# Approximate values from a learned model for real and hypothetical materials (not simulated directly)

- Sr3Au8Ge3 in Pnnm, #58, (Au_Ge + Ge_Au) defect complex, charge: 0: ML-DFT-r2SCAN energy to exchange two nearby atoms 0.06 eV